Estimates, from a fitted model

# ML-estimated volume per atom [Å³]; ML-estimated highest Γ-point phonon frequency [THz]; ML-estimated modulus of compression [GPa]; ML-estimated θ_D [K]; ML-estimated heat of formation [eV/atom]
Sr9Mn7Cl2O15 = 15.3, 17, 95, 380, -2.72
BaCu2NiF8 = 12.8, 18, 56, 320, -2.57
Sb6Pb5O16 = 16.7, 21, 41.4, 240, -1.42
BaFe2P2O8 = 12.7, 35, 65, 420, -2.51
Mn2V9Sn8 = 16.9, 9.3, 110, 350, -0.16
Fe2I4O11 = 14.8, 25, 44.5, 260, -0.75
Sr2GaPd2 = 24, 5.9, 59, 220, -0.70
Ba3GaO4Cl = 19.3, 20, 69, 290, -2.86
NiAs5C8Se2S3 = 22, 48, 14.5, 180, 0.42
Rb8VN3O3F3 (P-1, triclinic) = 22, 34, 24.3, 190, -1.71
PrGeBaSe5 = 29, 8.5, 36.4, 200, -1.49
HgHoRe2 = 18.9, 6.4, 153, 220, -0.12
Li2CdSiAs4Se10 = 25, 14, 26.0, 190, -0.44
KSiB3O7 = 11.3, 43, 55, 600, -2.81
Cs2GaTlPb4Br14 = 35, 5.9, 13.5, 110, -1.19
Ba0.06Ca0.94ZnSi2O6 = 11.3, 32, 108, 560, -3.03